Learned estimates of DFT results for real and hypothetical materials (not first-principles results)

With ML-HSE06 + spin-orbit coupling, we obtain for GaAs0.5Sb0.5/Hg0.25Cd0.75S, pseudomorphic on In0.375Ga0.625Sb(110) (remark: this method failed a lab check) an Ev(GaAs0.5Sb0.5) - Ev(Hg0.25Cd0.75S) of 1.33 eV.
With ML-HSE06 + spin-orbit coupling, we obtain for MgS0.5Te0.5/Al0.75Ga0.25Sb, pseudomorphic on InP(001) (remark: this method failed a lab check) an Ev(MgS0.5Te0.5) - Ev(Al0.75Ga0.25Sb) of -1.63 eV.
With ML-HSE06 + spin-orbit coupling, we obtain for Ge/GaAs0.125P0.875, pseudomorphic on GaAs(001) (remark: this method failed a lab check) an Ev(Ge) - Ev(GaAs0.125P0.875) of 0.79 eV.
Calculations on InAs0.875Sb0.125/In0.625Al0.375As, pseudomorphic on In0.5Al0.5As(001) with ML-HSE06 + spin-orbit coupling (remark: this method failed a lab check) yield an Ev(InAs0.875Sb0.125) - Ev(In0.625Al0.375As) of 0.51 eV.
With ML-HSE06 + spin-orbit coupling, we obtain for Al0.25Ga0.75N/In0.3125Al0.6875N, pseudomorphic on GaN(0001) (remark: this method failed a lab check) an Ev(Al0.25Ga0.75N) - Ev(In0.3125Al0.6875N) of -0.17 eV.
With ML-HSE06 + spin-orbit coupling, we obtain for Ge/Si0.78125Ge0.21875 on Si0.78125Ge0.21875(001) (remark: this method failed a lab check) an Ev(Ge) - Ev(Si0.78125Ge0.21875) of 0.82 eV.
With ML-HSE06 + spin-orbit coupling, we obtain for In0.875Ga0.125As/Zn0.4375Mg0.5625Se on InAs(001) (remark: this method failed a lab check) an Ev(In0.875Ga0.125As) - Ev(Zn0.4375Mg0.5625Se) of 1.15 eV.
Calculations on In0.8125Ga0.1875As0.375P0.625/Cd0.875Mg0.125Te, pseudomorphic on InP(001) with ML-HSE06 + spin-orbit coupling (remark: this method failed a lab check) yield an Ev(In0.8125Ga0.1875As0.375P0.625) - Ev(Cd0.875Mg0.125Te) of -0.49 eV.